Estimates, from a fitted model

For each compound: ML-estimated band gap [electron volts]; ML-estimated formation enthalpy [eV/atom]; ML-estimated atomic volume Ω [Å³]; ML-estimated highest Γ-point phonon frequency [wavenumbers]; ML-estimated Debye temperature θ_D [kelvin]
KAuF3 1.9 -1.80 17.3 514 190
SrEuCuSe3 1.5 -1.67 25 199 210
Ca0.2Eu0.8Zn2Sb2 0.43 -0.59 26 192 200
Cs2.55Sn0.45Cu2Cl5 3.0 -1.53 30 259 150
Ba2Bi6S11 1.1 -0.76 27 297 200
NaPrS2 3.3 -2.05 24 245 290
Zn2SiAg2TeS4 2.6 -0.61 22 523 240
NaEuH3C2As2O7 3.0 -1.48 13.1 2262 290
Sr3SiAs2Se8 1.6 -1.14 27 440 210
Au3GaS6 1.5 -0.21 22 421 180
Al2S6Se6Sn4Sr 2.0 -0.83 26 443 210
Sc2NiO4 3.4 -3.12 11.3 691 560
LiPS2 2.2 -0.77 18.9 548 300
RbYTe3O8 3.5 -1.86 17.4 780 240
CrAs0.95Al0.05O4 3.2 -1.88 11.5 948 530
LiMgGe0.6As0.4 1.0 -0.56 18.9 354 430